These calculated values have been blurred a little, so none is exact

{"compound": "α-Al2O3", "system": "Hf_Al substitutional defect as a nearest neighbour of one Zr atom in place of a host Al atom", "method": "approximate HSE06", "position of the +1/0 level above the VBM [eV]": 5.9}
{"compound": "SiGe, ordered as zinc blende (the real alloy is random)", "system": "nearest-neighbor pair of a P_Ge substitution and Ga on the Si site", "method": "approximate HSE06", "binding energy for Ga_Si(-1) + P_Ge(+1) → Ga_Si–P_Ge(0) [eV]": 0.52}
{"compound": "monoclinic HfO2", "space_group": "P21/c", "system": "N_O-Sn_Hf complex", "method": "approximate HSE06", "ε(+2/+1) − E_V [eV]": 1.68}
{"compound": "α-quartz SiO2", "system": "complex of a Ga_Si substitution and interstitial Li", "method": "approximate HSE06", "remark": "Ga_Si–Li_i can rearrange into a lower defect", "equilibrium binding energy at the valence band's top [eV]": 0.21}